## P63/mmc VP(10-10)/I4/mcm Zr2Si(001) interface
ML-r2SCAN+rVV10 results
remark: this method failed a lab check
work of interfacial separation: 3.66 J m-2

## Pnma SrNbO3(010)/Fm-3m ErSb(100) interface
ML-r2SCAN+rVV10 results
remark: this method failed a lab check
work of interfacial separation: 1.63 J m-2

## P63/mmc Mg(0001)/C2/c Nb2O5(100) interface
ML-r2SCAN+rVV10 results
remark: this method failed a lab check
work of interfacial separation: 1.54 J m-2

## Pm-3m NbRh3(100)/I41/amd YSi2(001) interface
ML-r2SCAN+rVV10 results
remark: this method failed a lab check
work of interfacial separation: 5.63 J m-2

## Cmc21 MoP2(010)/Pnma Ni2Si(001) interface
ML-r2SCAN+rVV10 results
remark: this method failed a lab check
work of interfacial separation: 2.52 J m-2

## I4/mmm HfH2(101)/P-3m1 Pd3P2S8(0001) interface
ML-r2SCAN+rVV10 results
remark: this method failed a lab check
work of interfacial separation: 1.00 J m-2

## R-3m PdCoO2(0001)/I4/mmm Ba2ZrS4(001) interface
ML-r2SCAN+rVV10 results
remark: this method failed a lab check
work of interfacial separation: 2.04 J m-2

## Fm-3m CaTe(100)/P21/c ZrO2(110) interface
ML-r2SCAN+rVV10 results
remark: this method failed a lab check
work of interfacial separation: 0.77 J m-2

## I4/mmm Ba2ZrO4(001)/Pnma LaRhO3(110) interface
ML-r2SCAN+rVV10 results
remark: this method failed a lab check
work of interfacial separation: 1.54 J m-2

## Pnma MgB4(100)/I4/mmm Ba2ZrO4(001) interface
ML-r2SCAN+rVV10 results
remark: this method failed a lab check
work of interfacial separation: 1.09 J m-2

## Cmc21 SrBi2Ta2O9(100)/Ccce AuSn4(010) interface
ML-r2SCAN+rVV10 results
remark: this method failed a lab check
work of interfacial separation: 0.83 J m-2

## Fm-3m BaO(100)/Pm-3m BaSnO3(100) interface, fit 2
ML-r2SCAN+rVV10 results
remark: this method failed a lab check
work of interfacial separation: 2.70 J m-2

## I-42d ZnSnP2(100)/Pn-3m SiC2N4(100) interface
ML-r2SCAN+rVV10 results
remark: this method failed a lab check
work of interfacial separation: 0.97 J m-2

## Ia-3 Sc2O3(100)/R-3m Sb2Te3(0001) interface
ML-r2SCAN+rVV10 results
remark: this method failed a lab check
work of interfacial separation: 0.54 J m-2

## Ibam Na3AgO2(001)/Pm-3m KHgF3(100) interface
ML-r2SCAN+rVV10 results
remark: this method failed a lab check
work of interfacial separation: 1.69 J m-2

## F-43m GaAs(110)/Cmcm Nb2B3(010) interface
ML-r2SCAN+rVV10 results
remark: this method failed a lab check
work of interfacial separation: 2.73 J m-2